Within an ML model of a dielectric-dependent hybrid + spin-orbit coupling, the La₀.₅Y₀.₅InO₃/PbZrO₃ heterojunction, coherently strained to (001)-oriented KNbO₃ (remark: this method failed a lab check) is found to have a hole barrier from the first layer into the second of -0.62 eV.

Within an ML model of a dielectric-dependent hybrid + spin-orbit coupling, the BaTiO₃/Ba₀.₅Pb₀.₅Sn₀.₂₅Ti₀.₇₅O₃ heterojunction, coherently strained to (001)-oriented SrTiO₃ (remark: this method failed a lab check) is found to have a hole barrier from the first layer into the second of -0.42 eV.

Within an ML model of a dielectric-dependent hybrid + spin-orbit coupling, La0.5Bi0.5ScO3/La0.5Y0.5ScO3 on SrZr0.5Sn0.5O3(001) (remark: this method failed a lab check) is found to have a hole barrier from the first layer into the second of 0.65 eV.

KSbO3/Sr0.5Ca0.5TiO3 on SrSnO3(001) was studied in an ML model of a dielectric-dependent hybrid + spin-orbit coupling (remark: this method failed a lab check), where its hole barrier from the first layer into the second equals -0.56 eV.